Wherever a method is named below, the value is a machine-learned estimate of what it would give, not a calculation or measurement. Some random noise has been added.

The ML-predicted r2SCAN number for the minimum segregation energy (interface minus semiconductor interior, at the most favourable site) of the Zn interstitial located at the SiGe(110)/Y3Si5 boundary (remark: an idealized interface) is -2.5 eV.
This section concerns the Mo3Ge (A15)/Si(111) interface with interstitial B (remark: an idealized interface), whose dopant segregation energy (positive if the dopant prefers the semiconductor interior to every interface site) in ML-predicted r2SCAN is about -3.4 eV.
Going by ML-predicted r2SCAN, the interfacial segregation energy (energy at the preferred interface site, taking the semiconductor interior as zero) for an extra Li atom between lattice sites at an interface site in the Sr/Si(001) stack (remark: an idealized interface) should be -0.1 eV.
Question: For C substituting for Ge in the interfacial region of Pd/Ge(001) (remark: an idealized interface), what is the segregation energy (energy change on moving the dopant from inside the semiconductor to its most stable interface site) in ML-predicted r2SCAN? Answer: -0.6 eV.
The ML-predicted r2SCAN result for the best-site segregation energy of interstitial Nb located at the Si(111)/Zr5Ge3 boundary (remark: an idealized interface) is -2.8 eV.
Note on a substitutional Zn atom located at the Si(111)/NiGe boundary (remark: an idealized interface): interfacial segregation energy (energy at the preferred interface site, taking the semiconductor interior as zero) with ML-predicted r2SCAN is about -1.9 eV.
Note on Zn substituting for Ge in the interfacial region of La2Ni3 (relaxed from COD 1540869)/Ge(110) (remark: an idealized interface): segregation energy (minimum dopant energy over interface sites minus its energy within the semiconductor) with ML-predicted r2SCAN is -0.6 eV.
For the Ru2Si/SiGe(001) heterointerface hosting Sb on a host lattice site (remark: an idealized interface), the dopant segregation energy (best interface site relative to the semiconductor interior, negative if the interface is preferred) at the ML-predicted r2SCAN level of theory is about -0.7 eV.
The ML-predicted r2SCAN number for the bulk-to-interface transfer energy (dopant energy at the best interface site minus that in the semiconductor) of As substituting for Si at the junction of Ti3Rh5 (relaxed from COD 1523696) and Si(110) (remark: an idealized interface) is about -1.0 eV.
The ML-predicted r2SCAN value of the interfacial segregation energy (energy at the preferred interface site, taking the semiconductor interior as zero) for interstitial Zr located at the Si(110)/Mo boundary (remark: an idealized interface) is -3.1 eV.
With exchange and correlation described by ML-predicted r2SCAN, the segregation energy (final minus initial energy as the dopant leaves the semiconductor interior for the best interface site) for one Hf atom in an interstitial position at the interface between Mo and Ge(111) (remark: an idealized interface) is -2.80 eV.
Here the dopant segregation energy for the Pt_i defect at the plane of contact between V and Si(110) (remark: an idealized interface) is given by ML-predicted r2SCAN as about -2.6 eV.
[ML-predicted r2SCAN] The interfacial segregation energy for a single vanadium interstitial at the plane of contact between SrGe and Si(110) (remark: an idealized interface) is -1.27 eV.
In the case of the N_Si substitutional defect at the interface that SiGe(001) forms with YSe (relaxed from COD 1538958) (remark: an idealized interface), the energy of segregation (dopant at the optimal interface site minus dopant in the semiconductor) from ML-predicted r2SCAN is about -0.5 eV.
With ML-predicted r2SCAN, the interfacial segregation energy for Be on the Si sublattice at the Si(001) face beneath a layer of amorphous Ta0.7La0.3O2.2 (remark: an idealized interface; a learned potential made the glass) is about -0.84 eV.
For Ta3Sn on Si(110) with a single Fe interstitial at the interface (remark: an idealized interface), the interface segregation energy at the ML-predicted r2SCAN level of theory is -3.09 eV.
The ML-predicted r2SCAN functional places the segregation energy for Er (hcp) on Si(111) with a substitutional N atom at the interface (remark: an idealized interface) at about -2.0 eV.
